A fitted model's guesses for known or invented materials (not simulated directly):

Crystal, Space group, System, Theory, Remark, Result
AuAs2, C2, "neutral Au vacancy, Au-rich", ML-r2SCAN, -, defect formation energy 1.06 eV
Cl₂Cs₄FH, "P2/m, no. 10", -, ML-r²SCAN+rVV10, -, hole effective mass 9.4 m_e
a-B₀.₇₉Si₀.₁₈Sr₀.₀₃O₁.₅₇, -, -, ML-r2SCAN, a learned potential made the glass, static k value 3.87
As₁₅Ga₁₅PoZn(1 0 0) slab, "Cm, no. 8", -, ML-r2SCAN, -, surface energy per unit area 0.59 J/m²
O₄SrTe(2 1 0) slab, "Pnma, no. 62", from the bulk band edges, ML-r2SCAN, -, ionization potential (IP) 7.78 eV
NaP, "P2₁2₁2₁, no. 19", S substitutional on P (S(P)), ML-r²SCAN with HSE06 band edges, further charges may be stable, (1+/0) level relative to the valence band maximum 0.63 eV
diamond-type C(111) covered by W(110), -, -, ML-r²SCAN+rVV10 with HSE06 band edges, -, n-SBH 4.05 eV
S₃SeZn₄, "P4̄3m, no. 215", Ce substitutional on Zn (Ce(Zn)), ML-HSE06, further charges may be stable, (1+/0) level relative to the valence band maximum 2.92 eV